Within ML-r²SCAN, GdTaFe4 intermetallic (P3m1) is found to have a G-modulus of 72 GPa. Within ML-r²SCAN+rVV10, Ba3U2O19Sb4 (C2/c) is found to have a G-modulus of 34.6 GPa.